Compound & Symmetry & Functional & Result \\
\hline
AuBrO4S & P-1 & ML-r2SCAN+U & electron band mass 4.0 m0 \\
cuprite Cu2O(110)/cubic CrN(100) stack & - & ML-r2SCAN+rVV10 with HSE06 band edges & barrier height for holes going from Cu2O to CrN -0.17 eV \\